Estimates, from a fitted model

# ML-estimated refractive index n; ML-estimated high-frequency dielectric constant; ML-estimated band gap [eV]
In$_{0.85}$Al$_{0.15}$N 2.62, 6.2, 1.46
Mn$_3$Ga$_2$H$_{12}$O$_{12}$ 1.68, 2.9, 3.91
triclinic Na$_2$SnSe$_3$ (No. 2) 2.34, 5.1, 2.19
orthorhombic BiGdO$_3$ (No. 62) 2.31, 5.4, 3.03
TlLa$_2$O$_3$H 2.36, 5.7, 2.62
La$_3$SiCN$_3$ 2.92, 8, 1.24
Ce$_2$Sc$_2$O$_7$ 2.26, 5.0, 3.44
Pb$_{0.85}$Sn$_{0.15}$O 2.67, 6.3, 2.15